Estimated by a model fitted to DFT

wurtzite BeO in P6_3mc, #186, Te_O–Ba_Be
functional: ML-estimated HSE06 hybrid DFT
remark: shallow levels aren't counted
ε(0/2-) − Ev: 8.25 eV

ordered Hf0.5Zr0.5O2 in Pc, #7, Sb_Hf–C_O, ordered alloy
functional: surrogate HSE06 hybrid DFT
remark: shallow levels aren't counted
ε(7+/5+) − Ev: 1.88 eV